Calculated results with some random noise added

Crystal	Space group	System	Functional	Remark	Result
Si2N2O	Cmc21	vacancy of O next to a vacancy of Si	approximate HSE06	-	(−1/−2) defect level below the bottom of the conduction band 3.43 eV
α-quartz SiO2	-	fluorine-on-oxygen substitution adjacent to a magnesium-on-silicon substitution	approximate HSE06	the host may rearrange around F_O–Mg_Si(+1)	(+1/0) defect level below the bottom of the conduction band 6.35 eV
monoclinic HfO2	-	niobium-on-hafnium substitution adjacent to a sulfur-on-oxygen substitution	approximate HSE06	Nb_Hf–S_O(+7) may not be converged; a level of Nb_Hf–S_O may be missing	(+7/+5) defect level below the bottom of the conduction band 4.56 eV
HfZrO4	Pc	aluminum-on-hafnium substitution adjacent to a silicon-on-hafnium substitution, ordered alloy	approximate HSE06	the host may rearrange around Al_Hf–Si_Hf(+1)	(+1/0) defect level below the bottom of the conduction band 4.77 eV
wurtzite GaN	-	lithium-on-gallium substitution adjacent to a manganese-on-gallium substitution	approximate HSE06	-	(−1/−2) defect level below the bottom of the conduction band 1.02 eV